A fitted model's guesses (not first-principles results):

Sc5ZrB4 (#12), (100) face by ML-r2SCAN → surface energy per unit area 1.2 J m⁻²
Cu3AuO (#74), (121) face by ML-r2SCAN → surface energy per unit area 1.0 J m⁻²
Li2Zn2CdS4 (#60), (101) face by ML-r²SCAN+rVV10 → surface energy per unit area 0.6 J m⁻²
Rb2V5Zn5O18 (P-1), (100) surface by ML-r²SCAN+U → surface energy per unit area 0.5 J m⁻²
PdRe2O8 (#147), (10-10) face by ML-r²SCAN+U+rVV10 → surface energy per unit area 0.3 J m⁻²
Ca2Cr2PbSe11 (#4), (102) face by ML-r²SCAN+rVV10 → surface energy per unit area 0.5 J m⁻²
Tm2Pt6B (#166), (0001) face by ML-r2SCAN → surface energy per unit area 1.4 J m⁻²
ZrCoAgAu (Pmn21), (100) surface by ML-r2SCAN → surface energy per unit area 1.5 J m⁻²
Rb5Ga12Ge14P8 (#216), (210) face by ML-r²SCAN+rVV10 → surface energy per unit area 0.8 J m⁻²
Ca11MoC24 (#6), (010) face by ML-r2SCAN → surface energy per unit area 0.9 J m⁻²
Sc4Sb3Se (I-42m), (213) surface by ML-r²SCAN+rVV10 → surface energy per unit area 0.8 J m⁻²
Ba2ZrOF6 (#12), (31-2) face by ML-r²SCAN+U+rVV10 → surface energy per unit area 0.6 J m⁻²
CdTiSb2O6 (#156), (11-20) face by ML-r2SCAN → surface energy per unit area 0.7 J m⁻²
SrYGaGeO6 (#7), (010) face by ML-r²SCAN+rVV10 → surface energy per unit area 1.6 J m⁻²
BaCaPu2N4 (#87), (231) face by ML-r2SCAN → surface energy per unit area 0.8 J m⁻²
La3Al6Ir10Pt5 (#102), (110) face by ML-r2SCAN → surface energy per unit area 1.9 J m⁻²